Surrogate-model predictions

Compound	Method	Remark	Work of interfacial separation [J m⁻²]
MoO3 (100) [Pnma] on top of HfGeTe4 (010) [Cmc21]	estimated r²SCAN+rVV10	-	0.23
CuS (0001) [P63/mmc] on top of BN (0001) [P63/mmc]	estimated r²SCAN+rVV10	this method failed a lab check: work of separation	0.4